Estimated by a model fitted to DFT

ML-predicted r2SCAN+rVV10 gives a fcc Co(111)/LaRu2(100) junction a work of separation per unit area of 3.5 J/m^2.
ML-predicted r2SCAN+rVV10 gives a TaC(100)/Cu3Sn(001) junction a work of separation per unit area of 1.62 J/m^2.